Surrogate-model predictions

## Im-3m Fe(110) on Fd-3m LaNi2(111)
ML-r2SCAN+rVV10 results
ideal work of separation (W_sep): 3 J/m^2

## Ni₃Se₂(101̄1) on Hf₅Te₄(110)
ML-r2SCAN+rVV10 results
ideal work of separation (W_sep): 1 J/m^2

## TbNiSb(110) on LiO(112̄0)
ML-r2SCAN+rVV10 results
ideal work of separation (W_sep): 3.2 J/m^2

## SrRuO₃(100) on hexagonal GaN(112̄0)
ML-r2SCAN+rVV10 results
remark: this method failed a lab check: work of separation
ideal work of separation (W_sep): 1.2 J/m^2

## δ-NbN(100) on BiFeO₃(112̄0)
ML-r2SCAN+rVV10 results
remark: this method failed a lab check: work of separation
ideal work of separation (W_sep): 2.1 J/m^2

## LaCuOS(102) on KNbO₃(010)
ML-r2SCAN+rVV10 results
ideal work of separation (W_sep): 1 J/m^2

## NiAs(101̄0) on CoSn(0001)
ML-r2SCAN+rVV10 results
ideal work of separation (W_sep): 2.5 J/m^2

## P4/mmm MnAl(201) on Fm-3m Co(111)
ML-r2SCAN+rVV10 results
ideal work of separation (W_sep): 3.8 J/m^2